Properties predicted by machine learning for possibly hypothetical materials (not simulated directly)

When HfZrW₄O₁₆ in No. 119 is calculated with ML-hybrid DFT (HSE06), the estimated bandgap energy is 4.45 eV.
When Mg₃₃Sc₃As₁₃Se₁₈ in No. 1 is calculated with ML-hybrid DFT (HSE06), the estimated bandgap energy is 2.04 eV.
When LaMgSiPS₆ in No. 146 is calculated with ML-hybrid DFT (HSE06), the estimated bandgap energy is 3.10 eV.
When KGd3O2NI3 in C2/m is calculated with ML-hybrid DFT (HSE06), the estimated bandgap energy is 3.18 eV.
We ran ML-hybrid DFT (HSE06) on Li4C3 in C2/m and found that its estimated bandgap energy is 1.50 eV.
When Zn₂Pt₉Sn in No. 123 is calculated with ML-hybrid DFT (HSE06), the estimated bandgap energy is 0.00 eV.
We ran ML-hybrid DFT (HSE06) on Tl₂SeCl₆ in No. 225 and found that its estimated bandgap energy is 3.07 eV.
When MnHf2Te4 in C2/m is calculated with ML-hybrid DFT (HSE06), the estimated bandgap energy is 0.00 eV.
We ran ML-hybrid DFT (HSE06) on LuScV₂S₂ in No. 15 and found that its estimated bandgap energy is 0.00 eV.
When Hf₆Ta₄Nb₂O₂₇ in No. 15 is calculated with ML-hybrid DFT (HSE06), the estimated bandgap energy is 4.69 eV.
We ran ML-hybrid DFT (HSE06) on Y₂TeSeF₂ in No. 63 and found that its estimated bandgap energy is 2.23 eV.
When Au3P11 in Cm is calculated with ML-hybrid DFT (HSE06), the estimated bandgap energy is 1.01 eV.
We ran ML-hybrid DFT (HSE06) on Zn₂CdSiSe₄ in No. 82 and found that its estimated bandgap energy is 1.63 eV.
We ran ML-hybrid DFT (HSE06) on Y(SeO₄)F in No. 12 and found that its estimated bandgap energy is 6.39 eV.
When MgCd₃F₈ in No. 166 is calculated with ML-hybrid DFT (HSE06), the estimated bandgap energy is 5.71 eV.
We ran ML-hybrid DFT (HSE06) on Ag₂MgSiTe₄ in No. 121 and found that its estimated bandgap energy is 1.44 eV.